{"formula": "CaGeO3 (calcium metagermanate)", "sg": "P-1, No. 2", "case": "substitutional lithium impurity at the calcium site (LiCa), in the growth regime where the defect forms most readily", "xc": "ML-r²SCAN with HSE06 band edges", "remark": "further charges may be stable", "defect formation energy at mid-gap [eV]": 0.90}
{"formula": "BaTm2O4", "sg": "Cmcm", "case": "interstitial H", "xc": "an ML model of the study of a defect (r²SCAN, against HSE06's band edges)", "remark": "further charges may be stable", "E_form (mid-gap Fermi level, growth conditions favoring the defect) [eV]": 0.17}
{"formula": "ScAlO3 (scandium aluminate)", "sg": "Pnma, No. 62", "case": "substitutional nitrogen impurity at the oxygen site (NO), in the growth regime where the defect forms most readily", "xc": "ML-r²SCAN with HSE06 band edges", "remark": "further charges may be stable", "defect formation energy at mid-gap [eV]": 1.55}
{"formula": "Pb2RaSe3", "sg": "Immm, No. 71", "case": "substitutional nitrogen impurity at the selenium site (NSe), in the growth regime where the defect forms most readily", "xc": "ML-r²SCAN+rVV10 with HSE06 band edges", "remark": "further charges may be stable", "defect formation energy at mid-gap [eV]": 2.84}
{"formula": "In3LaN4", "sg": "Cm, No. 8", "case": "nitrogen-on-indium antisite (NIn), in the growth regime where the defect forms most readily", "xc": "ML-r²SCAN with HSE06 band edges", "remark": "further charges may be stable", "defect formation energy at mid-gap [eV]": 3.68}
{"formula": "CsScP2Se6", "sg": "P212121", "case": "Cl on Se's site, in the growth that favours it most", "xc": "ML-r²SCAN+rVV10 with HSE06 band edges", "remark": "further charges may be stable", "defect formation energy at mid-gap [eV]": 1.25}
{"formula": "Ba2MgWO6", "sg": "Fm-3m", "case": "F on O's site, in the growth that favours it most", "xc": "ML-r²SCAN with HSE06 band edges", "remark": "further charges may be stable", "defect formation energy at mid-gap [eV]": -0.58}
{"formula": "Cu2CdSiTe4", "sg": "I-42m", "case": "interstitial H, in the growth that favours it most", "xc": "ML-r²SCAN+rVV10 with HSE06 band edges", "remark": "further charges may be stable", "defect formation energy at mid-gap [eV]": 1.62}
{"formula": "Al4InSb5", "sg": "Imm2, No. 44", "case": "substitutional tantalum impurity at the indium site (TaIn), in the growth regime where the defect forms most readily", "xc": "ML-r²SCAN+rVV10 with HSE06 band edges", "remark": "further charges may be stable", "defect formation energy at mid-gap [eV]": 2.42}
{"formula": "ZnO (zinc oxide)", "sg": "P63mc, No. 186", "case": "substitutional calcium impurity at the zinc site (CaZn)", "xc": "an ML model of the study of a defect (r²SCAN, against HSE06's band edges, with one trapped carrier's self-interaction removed)", "remark": "further charges may be stable", "E_form (mid-gap Fermi level, growth conditions favoring the defect) [eV]": 0.72}
{"formula": "BaSc2Te4", "sg": "Pnma", "case": "Pt on Te's site, in the growth that favours it most", "xc": "ML-r²SCAN+rVV10 with HSE06 band edges", "remark": "further charges may be stable", "defect formation energy at mid-gap [eV]": 1.93}
{"formula": "DyKSiO4", "sg": "Pnma, No. 62", "case": "potassium vacancy (VK), in the growth regime where the defect forms most readily", "xc": "ML-r²SCAN with HSE06 band edges", "remark": "further charges may be stable", "defect formation energy at mid-gap [eV]": -0.20}